crystal; space group; theory; work function [eV]
Hf39Te8Pd13(201) slab; C2/m, #12; ML-DFT (r2SCAN); 3.76
In6Ge(20-1) slab; C2/m, #12; ML-DFT (r2SCAN); 3.97